Estimates for ideal, clean interfaces

Crystal & Method & Remark & Work of separation [J/m²] \\
\hline
tetragonal Mo2B(101)/cubic Ar(111) & surrogate r2SCAN+rVV10 & this method failed a lab check: work of separation & 0.22 \\
tetragonal Ta2Se(001)/rhombohedral BaSnF6(10-10) & surrogate r2SCAN+rVV10 & this method failed a lab check: work of separation & 0.34 \\
tetragonal GeO2(110)/rhombohedral CuFeO2(01-12) & surrogate r2SCAN+rVV10 & - & 2.05 \\
P-3m1 Ge2Sb2Te5(0001) on R-3 BiI3(0001) & surrogate r2SCAN+rVV10 & - & 0.25 \\
tetragonal NbPd3(101)/orthorhombic ZrPtGe(100) & surrogate r2SCAN+rVV10 & - & 4.15 \\
trigonal Ho2O2Se(01-11)/orthorhombic LaGaO3(100) & surrogate r2SCAN+rVV10 & - & 1.18 \\
monoclinic Ga2O3(100)/rhombohedral CuAlO2(01-12) & surrogate r2SCAN+rVV10 & - & 1.44 \\
cubic V3Sn(100)/cubic PbTe(110) & surrogate r2SCAN+rVV10 & this method failed a lab check: work of separation & 1.49 \\
Pnma Ni2Si(001) on Fm-3m Yb(100) & surrogate r2SCAN+rVV10 & - & 3.05 \\
cubic RuTe2(100)/tetragonal BaTiO3(100) & surrogate r2SCAN+rVV10 & - & 0.52 \\
cubic MgAu(110)/orthorhombic PtGe2(101) & surrogate r2SCAN+rVV10 & - & 1.96 \\
orthorhombic AlInN2(010) [wurtzite (10-10)]/cubic RuSi(100) & surrogate r2SCAN+rVV10 & - & 2.3 \\
trigonal Ni2In3(10-10)/cubic Nb3Sn(100) & surrogate r2SCAN+rVV10 & - & 3.46 \\
hexagonal Os(10-11)/cubic HfIr3(111) & surrogate r2SCAN+rVV10 & - & 6.24 \\
Fm-3m CoSi2(110) on P-4m2 InGaSb2(112) [zincblende (110)] & surrogate r2SCAN+rVV10 & this method failed a lab check: work of separation & 1.55 \\
orthorhombic Ru4Si3(001)/cubic SrMnO3(100) & surrogate r2SCAN+rVV10 & this method failed a lab check: work of separation & 2.94 \\